Estimated by a model fitted to DFT

We ran surrogate HSE06 on a Sc dopant on a Hf site paired with an interstitial vanadium atom in ferroelectric orthorhombic HfO2 and found that its binding energy (positive if they attract) (Sc_Hf(-1) + vanadium_i(+3) → Sc_Hf–vanadium_i(+2)) is 0.96 eV.